# ML estimates (not simulated directly)

Within ML-DFT (r2SCAN), orthorhombic BaFe$_2$B$_2$ (Cmcm) is found to have a root-mean-square Fermi velocity of 2.33 ×10⁵ m/s.
Ta7Ti7NiSn7Pd (R3m) was studied in ML-DFT (r2SCAN), where its root-mean-square Fermi velocity equals 2.22 ×10⁵ m/s.
Within ML-DFT (r2SCAN), hexagonal Ca$_6$Pd$_2$Ga (P$\bar{6}$2m) is found to have a root-mean-square Fermi velocity of 3.63 ×10⁵ m/s.
Within ML-DFT (r2SCAN), monoclinic ScSrAg (C2/m) is found to have a root-mean-square Fermi velocity of 3.08 ×10⁵ m/s.
Within ML-DFT (r2SCAN), Ca2PdRh3Ga4 (P-4m2) is found to have a root-mean-square Fermi velocity of 5.44 ×10⁵ m/s.
hexagonal Y$_3$Zr$_9$Zn$_6$Ga$_{12}$Cu$_2$Pd$_4$ (P$\bar{6}$2m) was studied in ML-DFT (r2SCAN), where its root-mean-square Fermi velocity equals 2.90 ×10⁵ m/s.
Within ML-DFT (r2SCAN), orthorhombic LaY$_2$MgSi$_4$ (Imm2) is found to have a root-mean-square Fermi velocity of 4.30 ×10⁵ m/s.
TaMnNb3Ga2Cu9 (P4/mmm) was studied in ML-DFT (r2SCAN), where its root-mean-square Fermi velocity equals 4.12 ×10⁵ m/s.